glassy Hf<sub>0.59</sub>La<sub>0.2</sub>Si<sub>0.11</sub>Al<sub>0.1</sub>O<sub>0.74</sub>N<sub>0.74</sub> by ML-r²SCAN with HSE06's shift (remark: a learned potential made the glass; this method failed a lab check) → estimated Tauc-plot optical bandgap 3.45 eV
Mo<sub>4</sub>Ga<sub>12</sub>Ti<sub>3</sub>Hf<sub>2</sub>Sm<sub>3</sub> [No. 63] by ML-DFT-PBEsol → B<sub>0</sub> 128 GPa
Ge(100)–PdBi<sub>2</sub> interface by ML-DFT-r2SCAN → specific interface energy γ<sub>i</sub> 0.64 J m-2
CuLi<sub>4</sub>NBr<sub>2</sub> [No. 71] by ML-DFT-r2SCAN (remark: without LO-TO splitting) → highest Γ-point phonon frequency 728 cm⁻¹
Pt(001) on a Ca-ended CaTiO<sub>3</sub>(010) substrate by ML-r²SCAN+rVV10 (remark: this method failed a lab check) → work of separation 1.33 J m-2
Nb<sub>4</sub>Al<sub>2</sub>ZnO<sub>10</sub> [No. 58] by ML-DFT-r2SCAN → B<sub>0</sub> 176 GPa
Al<sub>2</sub>MgSiP<sub>4</sub> [No. 111], Ta at the Al position by ML-r²SCAN with HSE06 band edges (remark: further charges may be stable) → transition level ε(+/0) measured from the VBM 1.16 eV
PdBaO<sub>3</sub> [No. 62], (011) slab by ML-DFT-r2SCAN → ionisation energy 4.00 eV